Surrogate-model predictions

| Formula | System | Functional | Reaction energy gain for P_Al(+2) + H_i(+1) → P_Al–H_i(+3) [eV] |
|---|---|---|---|
| θ-Al2O3 | nearest-neighbour configuration of the P-on-Al substitution and one H atom in an interstitial position | ML-estimated HSE06 | -0.92 |